Estimates from a network trained on simulations for real and hypothetical materials

Al3 B2 Fe3 Ga4 O18 in P1, triclinic | ML-r²SCAN | electron polaron effective mass: 10.9 m₀
O8 P2 Ru1 Sr1 in C2/m, monoclinic | ML-r²SCAN | electron polaron effective mass: 11.4 m₀
La4N2S3 in C2/m | ML-r²SCAN | electron polaron effective mass: 1.78 m₀
Ag4 Be4 Mo5 O19 S2 in I$\bar{4}$2d, tetragonal | ML-r²SCAN+rVV10 and r²SCAN | electron polaron effective mass: 6.8 m₀
MgIn3MoO9 in P1 | ML-r²SCAN | electron polaron effective mass: 5.0 m₀
HfZrSe6 in Pm | ML-r²SCAN+rVV10 and r²SCAN | electron polaron effective mass: 0.49 m₀
As2 In9 P1 S3 Se9 in P1, triclinic | ML-r²SCAN | electron polaron effective mass: 0.46 m₀
F1 O4 Ta1 Zr1 in P$\bar{1}$, triclinic | ML-r²SCAN | electron polaron effective mass: 3.57 m₀
Al2 Au1 Na2 Se3 in C2, monoclinic | ML-r²SCAN | electron polaron effective mass: 0.77 m₀
Cu2 Fe1 In1 S3 Se1 in P1, triclinic | ML-r²SCAN | electron polaron effective mass: 1.52 m₀
CsCuO2 in Cmcm | ML-r²SCAN | electron polaron effective mass: 5.3 m₀
Ba5 Hf3 Pb2 S15 in R3, rhombohedral | ML-r²SCAN+rVV10 and r²SCAN | electron polaron effective mass: 0.56 m₀
Ag1 O13 Sb5 in P$\bar{1}$, triclinic | ML-r²SCAN | electron polaron effective mass: 0.45 m₀
Cs2Li14Th3O14 in Immm | ML-r²SCAN | electron polaron effective mass: 2.43 m₀
Al2 Se6 Zn3 in R3, rhombohedral | ML-r²SCAN | electron polaron effective mass: 0.200 m₀
F3 O1 Rh3 S2 in Cm, monoclinic | ML-r²SCAN+rVV10 and r²SCAN | electron polaron effective mass: 1.64 m₀